Machine-learning estimates, not calculations

ML-r²SCAN+rVV10 run on RuO2(100)/LaGaO3(001) (remark: this method failed a lab check: work of separation) finished: ideal work of separation = 2.39 J/m^2
ML-r²SCAN+rVV10 run on P-6m2 MoP(10-11) on P6/mmm VB2(10-11) finished: ideal work of separation = 3.15 J/m^2
ML-r²SCAN+rVV10 run on NbGa3(112)/CdP2(100) (remark: this method failed a lab check: work of separation) finished: ideal work of separation = 1.48 J/m^2
ML-r²SCAN+rVV10 run on La2Si2O7(011)/CaO2(001) finished: ideal work of separation = 0.45 J/m^2
ML-r²SCAN+rVV10 run on Fm-3m HoS(100) on Pnnm CrB4(100) finished: ideal work of separation = 2.97 J/m^2
ML-r²SCAN+rVV10 run on Ir3Si4(100)/ZnAs(010) (remark: this method failed a lab check: work of separation) finished: ideal work of separation = 1.87 J/m^2
ML-r²SCAN+rVV10 run on AlB2(0001)/MoSi2(101) finished: ideal work of separation = 2.81 J/m^2
ML-r²SCAN+rVV10 run on HoTl(100)/GeSb2Te4(0001) (remark: this method failed a lab check: work of separation) finished: ideal work of separation = 2.17 J/m^2
ML-r²SCAN+rVV10 run on V3B2(100)/InSb(100) (remark: this method failed a lab check: work of separation) finished: ideal work of separation = 2.54 J/m^2
ML-r²SCAN+rVV10 run on CuAl2(211)/β-Co(100) finished: ideal work of separation = 4.18 J/m^2
ML-r²SCAN+rVV10 run on scheelite-structured CaWO4(112) covered by Co(0001) (remark: this method failed a lab check: a work of adhesion's change between two substrates) finished: ideal work of separation = 0.83 J/m^2
ML-r²SCAN+rVV10 run on Pnma IrGe(001) on P42/mnm TaO2(110) finished: ideal work of separation = 1.32 J/m^2
ML-r²SCAN+rVV10 run on WB(112)/ZrRh3(100) finished: ideal work of separation = 4.73 J/m^2
ML-r²SCAN+rVV10 run on Fm-3m CdF2(111) on Fm-3m CaO(100) finished: ideal work of separation = 0.98 J/m^2
ML-r²SCAN+rVV10 run on InBi(001)/TiSe(10-10) finished: ideal work of separation = 0.46 J/m^2
ML-r²SCAN+rVV10 run on Ag(111)/IrGe4(10-10) finished: ideal work of separation = 1.66 J/m^2